Predictions of a model fitted to DFT for real and hypothetical materials (not first-principles results):

[ML-DD-r2SCANH with spin-orbit coupling] monoclinic Y₂HgSe₄ (Cm): predicted band gap = 1.81 eV
[ML-r²SCAN] monoclinic Cd(BF₄)F (C2/c): predicted band gap = 5.52 eV
[ML-r²SCAN] hexagonal Zr₆CrZn₂ (P-62m): plasma frequency = 2.39 eV
[ML-r2SCAN+rVV10 with HSE06 band edges] Au(111)/Sc₂O₃(100), lattice match 3 (remark: this method failed a lab check): electron barrier = 2.96 eV